Values estimated by a neural network for materials that may not exist:

Task: estimate the ML-r²SCAN+rVV10 result for K2VSiAg3RhSe9 (No. 2).
Answer: me* along c 2.48 m0

Q: What does ML-r2SCAN give for Ba3PrIn3H18 (No. 4)?
A: The me* along c is 1.31 m0.

Task: estimate the ML-r2SCAN result for LiAlP2S6 (Fdd2).
Answer: me* along c 0.90 m0

Q: What does ML-r²SCAN+rVV10 give for Sc3InS6 (No. 36)?
A: The me* along c is 1.57 m0.

Q: What does ML-r²SCAN+rVV10 give for LaBiO2Br2 (No. 99)?
A: The me* along c is 1.11 m0.

Task: estimate the ML-r2SCAN result for Ba6Sc2Lu4O15 (No. 13).
Answer: me* along c 0.73 m0

Q: What does ML-r²SCAN+rVV10 give for ordered KI0.25Br0.75 (No. 65)?
A: The me* along c is 0.36 m0.

Q: What does ML-r²SCAN+rVV10 give for Sb12H30F3CoN6 (R-3)?
A: The me* along c is 2.26 m0.

Task: estimate the ML-r2SCAN result for ThCuTeS (No. 164).
Answer: me* along c 1.68 m0

Q: What does ML-r²SCAN+rVV10 give for Rb4Sc3BiS8 (No. 166)?
A: The me* along c is 1.34 m0.

Q: What does ML-r²SCAN+rVV10 give for CsRbCaBr4 (No. 107)?
A: The me* along c is 0.45 m0.

Task: estimate the ML-r2SCAN result for NaPuTlO4(SO4) (I-4).
Answer: me* along c 10.4 m0

Q: What does ML-r²SCAN+U give for TaV3O4(PO4)4 (No. 75)?
A: The me* along c is 11.0 m0.

Q: What does ML-r²SCAN+U+rVV10 give for MgZr4Mn3I24 (No. 163)?
A: The me* along c is 6.1 m0.

Q: What does ML-r2SCAN give for LaIn(PO4)2 (No. 164)?
A: The me* along c is 1.42 m0.

Task: estimate the ML-r²SCAN+U+rVV10 result for Sc2VIBr5 (No. 107).
Answer: me* along c 4.6 m0